Estimates, from a fitted model

For each compound: ML-estimated band gap [eV]; ML-estimated thermal expansion coefficient [10⁻⁶/K]
Na$_{0.02}$Li$_{0.38}$CoO$_2$ is 1.22 15
Cs$_2$Cd$_{0.2}$Hg$_{5.8}$S$_7$ is 1.64 17
Nb1 Te4 Tl3 is 1.13 22
CuInSe$_{1.8}$S$_{0.2}$ is 0.98 9
Nb1 Ni1 O3 is 2.35 9
Li$_{0.86}$Zn$_{0.14}$NbO$_3$ (R3c, rhombohedral) is 3.76 13
CrIr$_{0.06}$Rh$_{1.94}$O$_6$ is 0.54 7.2
Al$_2$S$_{2.9}$Se$_{0.1}$ is 3.85 12
Ca$_2$FeCl$_{0.6}$I$_{0.4}$O$_3$ is 2.13 14
I41/amd Ga0.6Si0.4 is 0.88 14
Cd3 Nd2 S12 Si3 is 2.87 11
Br1 Co1 Mn1 O2 is 2.33 13
B1 Ca1 O4 Y1 is 6.36 7.0
Bi0.96Sb1.04Te2S is 0.29 16
Cl1 O6 P1 Se5 (F-43m, cubic) is 3.25 23
Rb$_{0.98}$K$_{0.02}$SnIBr$_2$ is 1.85 30
Al1 O8 Sb2 Sc1 is 4.32 4.6
BaCu$_{1.8}$Co$_{0.2}$SnO$_4$ is 1.96 11
Sr$_{8.007}$Sn$_{0.05}$Ge$_{1.993}$Bi$_{7.949}$Se$_{24}$ is 0.71 16
CsLa$_{0.94}$Y$_{0.06}$SiS$_4$ is 3.94 19
Cu3 In1 S2 Sn1 is 1.03 16
Ag1 Nb1 O7 Sn2 is 2.99 6.7
Zn$_{2.45}$Cd$_{0.55}$P$_2$ is 1.15 14
Fe1 O5 Sb1 Sr1 is 2.29 9
Bi1 S10 Sb3 Zn4 (Cm, monoclinic) is 1.62 13
Ba$_{1.812}$H$_{2.618}$Cl$_{0.25}$Br$_{0.75}$ is 3.13 21
LiB8.7Cr0.3PbO15 is 3.95 11
Ga1 Na1 Se2 (R-3m, rhombohedral) is 2.84 22
Ba0.205Eu0.793Ti1.2O2.8 is 0.73 11
Mg$_{0.4}$Ni$_{0.6}$O is 4.12 11
Ga$_2$FeS$_{3.2}$Se$_{0.8}$ is 1.75 9
Cd$_{0.6}$Zn$_{0.4}$Ag$_4$Si$_2$S$_7$ is 2.63 8